# Properties predicted by machine learning for known or invented materials

Within ML-r²SCAN, CsCrO3F (Cmce) is found to have a m$_e$* of 9 m_0.
Within ML-r²SCAN+rVV10, AsP$_3$Se$_9$ (Cc, No. 9) is found to have a m$_e$* of 1.4 m_0.
Within ML-r²SCAN+rVV10, Pu$_3$CeNa$_4$Se$_8$ (R-3m, No. 166) is found to have a m$_e$* of 17 m_0.
Within ML-r²SCAN, Li3N (P63/mmc) is found to have a m$_e$* of 0.4 m_0.
Within ML-r²SCAN, Rh$_8$NaCs$_7$ (Pa-3, No. 205) is found to have a m$_e$* of 1.9 m_0.
barium sulphate (BaSO$_4$) (Cmcm, No. 63) was studied in ML-HSE06 with spin-orbit coupling where it matters, over all directions, where its m$_e$* equals 0.5 m_0.
Within ML-r²SCAN, Zn2LaSbO6 (R3) is found to have a m$_e$* of 0.4 m_0.
CuTiO3F (P-1) was studied in ML-r²SCAN, where its m$_e$* equals 2.6 m_0.
Within ML-r²SCAN, KNaBeF4 (P63) is found to have a m$_e$* of 0.6 m_0.
Within ML-r²SCAN, natrolite (Na$_2$Al$_2$Si$_3$O$_{10}$·2H$_2$O) is found to have a m$_e$* of 0.5 m_0.
Within ML-r²SCAN, RbGa3O5 (P212121) is found to have a m$_e$* of 0.4 m_0.
PbInAc$_2$K$_2$I$_5$ (Pc, No. 7) was studied in ML-r²SCAN+rVV10, where its m$_e$* equals 0.6 m_0.
Within ML-r²SCAN+rVV10, Ga$_2$SrTe$_2$Se$_2$ (Cccm, No. 66) is found to have a m$_e$* of 0.3 m_0.
CaLaLiFeO6 (P1) was studied in ML-r²SCAN+U, where its m$_e$* equals 5 m_0.
ZnHgAg$_2$Cl$_4$ (I-42m, No. 121) was studied in ML-r²SCAN, where its m$_e$* equals 0.5 m_0.
Within ML-r²SCAN+rVV10, VTiTbN$_4$ (Pna2$_1$, No. 33) is found to have a m$_e$* of 1.4 m_0.
C$_4$H$_{16}$Br$_2$MnN$_4$O$_8$ (P-1, No. 2) was studied in ML-r²SCAN+rVV10, where its m$_e$* equals 7 m_0.
Within ML-r²SCAN+U, Cd$_2$Mn$_2$MgRaO$_8$ (I4mm, No. 107) is found to have a m$_e$* of 0.6 m_0.
Within ML-r²SCAN, NiBiClO$_6$ (P312, No. 149) is found to have a m$_e$* of 1.0 m_0.
HfCd$_2$PbO$_6$ (P2$_1$/c, No. 14) was studied in ML-r²SCAN, where its m$_e$* equals 0.3 m_0.
Within ML-r²SCAN+rVV10, C$_{12}$H$_{17}$NO$_2$S$_4$ (P-1, No. 2) is found to have a m$_e$* of 5 m_0.
Within ML-HSE06 with spin-orbit coupling where it matters, over all directions, Co$_2$ZnLaO$_4$ (P-62c, No. 190) (carriers: electrons) is found to have a m$_e$* of 0.6 m_0.
ZnZrI$_3$Cl$_3$ (Cmc2$_1$, No. 36) was studied in ML-r²SCAN+rVV10, where its m$_e$* equals 4 m_0.
Within ML-r²SCAN, Mo$_2$LuAgO$_8$ (P-3m1, No. 164) is found to have a m$_e$* of 2.0 m_0.